# ML estimates (not calculations)

| compound | symmetry | method | resistivity–mean free path product along the best axis [×10⁻¹⁶ Ω m²] |
|---|---|---|---|
| NiSeSi | #31 | ML-r2SCAN | 49.3 |